Cs2U2S5 (space group No. 64) was studied in ML-r²SCAN, where its ion-clamped dielectric constant equals 6.83.
ZnIn2SiN4 (space group No. 6) was studied in ML-r²SCAN, where its ion-clamped dielectric constant equals 6.18.
MgZn3Te4 (space group No. 115) was studied in ML-r²SCAN, where its electronic contribution to the dielectric constant from r2SCAN equals 6.89.
Zn4TeSe3 (space group No. 25) was studied in ML-B3LYP, where its ion-clamped dielectric constant equals 6.41.